A fitted model's guesses for known or invented materials.

| Crystal | Symmetry | System | Functional | Remark | Result |
|---|---|---|---|---|---|
| monolayer SnS on ZrSiTe | - | - | ML-r²SCAN+rVV10 | - | unrelaxed interfacial cleavage energy 0.33 J m⁻² |
| Mg$_2$PdAu$_5$ | Pbam, No. 55 | - | ML-r2SCAN | - | bare plasma frequency ω$_{pl}$ 6.05 eV |
| Sb$_2$O$_3$ | P2$_1$/m, No. 11 | - | ML-r²SCAN+rVV10 | - | predicted energy band gap 2.55 eV |
| BaCo2S4 | Pnma | at 300 K | ML-r2SCAN | - | isotopically pure lattice thermal conductivity 7.2 W/(m K) |
| Sr$_3$ScV$_2$O$_9$ | P$\bar{6}$2m, No. 189 | - | ML-r²SCAN+U | without LO-TO splitting | maximum zone-center phonon frequency (no LO-TO splitting) 845 cm-1 |
| ScGaAl$_2$O$_6$ | P2$_1$/m, No. 11 | - | ML-r²SCAN+U | - | high-frequency dielectric constant 3.65 |
| titanium aluminum carbide 312 (0001) covered by SRO(100) | - | - | ML-r²SCAN+rVV10 | this method failed a lab check | work of separation W$_{sep}$ 5.36 J m⁻² |
| Ba$_2$Re$_2$O$_9$ | Pbcn, No. 60 | neutral Re vacancy (V$_{\mathrm{Re}}$), Re-rich | ML-r2SCAN | - | energy of formation 10.18 eV |